Predictions of a model fitted to DFT for possibly hypothetical materials:

[ML-DD-RSH-CAM] MgSnAs₂ (space group I4̄2d, No. 122), Sn-on-Mg antisite defect (Sn_Mg) (remark: further charges may be stable): (+1/0) thermodynamic transition level above the valence band edge = 1.38 eV